Surrogate-model predictions

1. β-Si3N4 [P63/m], In on Si's site next to Lu on Si's site: ML-HSE06 binding energy Eb (energy cost of separating the pair) for Fermi energy at the conduction band edge -0.72 eV
2. AlN, C_N-O_i complex: estimated HSE06 (remark: shallow levels aren't counted) (3-/-) defect level above the top of the valence band 4.04 eV
3. HfSiO4 [#141], Ni_Hf-Te_O complex: ML-predicted HSE06 (remark: shallow levels aren't counted) (3+/4+) defect level above the top of the valence band 0.32 eV
4. diamond cubic Si [Fd-3m], Sc on Si's site next to interstitial F: ML-estimated HSE06 binding energy Eb (energy cost of separating the pair) for (Sc_Si-F_i)^{•} from Sc_Si^{×} + F_i^{•} 1.12 eV
5. bixbyite In2O3 [#206], interstitial C (C_i) diffusion, q = 0: ML-r²SCAN migration barrier 2.15 eV
6. GaN, Al_Ga-Sb_Ga complex: ML-predicted HSE06 binding energy Eb (energy cost of separating the pair) for Fermi energy at the valence band edge -0.02 eV
7. ZnTe [F-43m], As migration by the vacancy mechanism, zinc-blende, on Zn's site, paired with a vacancy of Zn, charge +1: ML-predicted r²SCAN migration barrier 1.93 eV
8. monoclinic Ga2O3, N_O-Ni_i complex: ML-predicted HSE06 binding energy Eb (energy cost of separating the pair) for (N_O-Ni_i)^{•••} from N_O^{•} + Ni_i^{••} -0.4 eV
9. corundum Al2O3 [#167], interstitial C (C_i) diffusion, q = 0: ML-r²SCAN migration barrier 2.48 eV
10. C [#227], Al_C-Ru_C complex: ML-estimated HSE06 (remark: shallow levels aren't counted) (0/+) defect level above the top of the valence band 3.45 eV
11. α-quartz SiO2 [P3221], B on Si's site next to a vacancy of Si: surrogate HSE06 binding energy Eb (energy cost of separating the pair) for Fermi energy at mid-gap 0.84 eV
12. monoclinic HfO2, Be_Hf-Si_Hf complex: surrogate HSE06 (remark: shallow levels aren't counted) (4-/3-) defect level above the top of the valence band 5.43 eV
13. 4H-SiC [P63mc], Ga on Si's site next to Lu on Si's site: surrogate HSE06 binding energy Eb (energy cost of separating the pair) for neutral pair from neutral constituents 0.53 eV
14. bixbyite Y2O3, Va_O-Fe_i complex: ML-predicted HSE06 binding energy Eb (energy cost of separating the pair) for neutral pair from neutral constituents 0.65 eV
15. monoclinic ZrO2 [P21/c], N on O's site next to interstitial vanadium (V, which isn't a vacancy): surrogate HSE06 (remark: shallow levels aren't counted) (-/0) defect level above the top of the valence band 4.46 eV
16. 2H-MoS2 [#194], In_Mo-P_S complex: surrogate HSE06 (remark: shallow levels aren't counted) (3-/2-) defect level above the top of the valence band 1 eV